According to an ML model of a dielectric-dependent hybrid with spin–orbit coupling, the NaTaO3/SrSnO3 heterojunction grown on LaGaO3(001) (remark: this method failed a lab check) has an electron barrier from the first layer into the second of -0.03 eV.

At the ML model of a dielectric-dependent hybrid with spin–orbit coupling level, BiSc0.5Lu0.5O3/LaScO3 on BaSn0.5Ti0.5O3(001) (remark: this method failed a lab check) shows an electron barrier from the first layer into the second of 1.75 eV.

According to an ML model of a dielectric-dependent hybrid with spin–orbit coupling, the Ca0.5Pb0.5SnO3/K0.5Ag0.5TaO3 heterojunction grown on BiAl0.5Lu0.5O3(001) (remark: this method failed a lab check) has an electron barrier from the first layer into the second of -0.55 eV.

At the ML model of a dielectric-dependent hybrid with spin–orbit coupling level, the YScO3/PbZr0.25Ti0.75O3 heterojunction grown on LaScO3(001) (remark: this method failed a lab check) shows an electron barrier from the first layer into the second of -2.95 eV.

At the ML model of a dielectric-dependent hybrid with spin–orbit coupling level, the LaAl0.25Y0.75O3/La0.5Bi0.5InO3 heterojunction grown on BaZrO3(001) (remark: this method failed a lab check) shows an electron barrier from the first layer into the second of -1.93 eV.

At the ML model of a dielectric-dependent hybrid with spin–orbit coupling level, the Ba0.5Ca0.5SnO3/NaTa0.25Nb0.75O3 heterojunction grown on SrTiO3(001) (remark: this method failed a lab check) shows an electron barrier from the first layer into the second of -0.41 eV.

According to an ML model of a dielectric-dependent hybrid with spin–orbit coupling, the β-AlIn0.25Ga0.75O3/β-AlGaO3 heterojunction grown on β-Al0.5Ga1.5O3(−201) (remark: this method failed a lab check) has an electron barrier from the first layer into the second of 0.22 eV.

According to an ML model of a dielectric-dependent hybrid with spin–orbit coupling, the K0.5Na0.5Nb0.75Sb0.25O3/Ba0.5Sr0.5Sn0.25Ti0.75O3 heterojunction grown on SrTiO3(001) (remark: this method failed a lab check) has an electron barrier from the first layer into the second of 0.50 eV.

According to an ML model of a dielectric-dependent hybrid with spin–orbit coupling, BaTiO3/NaSbO3 on SrZr0.25Ti0.75O3(001) (remark: this method failed a lab check) has an electron barrier from the first layer into the second of -1.15 eV.

According to an ML model of a dielectric-dependent hybrid with spin–orbit coupling, the β-Al0.75In0.5Ga0.75O3/β-Al0.75In0.25GaO3 heterojunction grown on β-Al0.5Ga1.5O3(001) (remark: this method failed a lab check) has an electron barrier from the first layer into the second of 0.43 eV.

At the ML model of a dielectric-dependent hybrid with spin–orbit coupling level, Ba0.5Sr0.5ZrO3/LaIn0.5Lu0.5O3 on PrScO3(001) (remark: this method failed a lab check) shows an electron barrier from the first layer into the second of 1.27 eV.

At the ML model of a dielectric-dependent hybrid with spin–orbit coupling level, the KTa0.5Nb0.5O3/PbSnO3 heterojunction grown on LaInO3(001) (remark: this method failed a lab check) shows an electron barrier from the first layer into the second of 0.23 eV.